These calculated values have been blurred a little, so none is exact.

The approximate HSE06 E<sub>bind</sub> (positive if bound) for neutral defects for F on O's site next to Ga on Zr's site in monoclinic ZrO2 (P21/c) is about 4.8 eV.
The approximate r²SCAN (VASP, relaxed, spin orbit: False) prediction for the segregation energy with respect to a bulk site of the Sb dopant occupying Si site 1 in layer 5 of an amorphous Ti<sub>0.50</sub>(Si,Ge)0.50 contact to Si<sub>0.5</sub>Ge<sub>0.5</sub> (3 Ge and 1 Si nearest neighbors, sample 16) is about -0.73 eV.
For Ca on Hf's site next to Lu on Hf's site in monoclinic HfO2 (P21/c) (remark: the host may rearrange around Ca_Hf–Lu_Hf(-1)), the approximate r2SCAN metastable (−/2−) double acceptor level above the valence band is about 0.9 eV.
Here the (2+/+) double donor level above the valence band for the (Si<sub>Al</sub> + Zr<sub>Al</sub>) complex in AlN is given by approximate PBE0 as about 4.29 eV.
